These calculated values have been blurred a little, so none is exact

- monoclinic Ga2O3, N substituting for O paired with substitutional Zn on the Ga sublattice: approximate HSE06 charge transition level (+3/+2) below the conduction band minimum 2.88 eV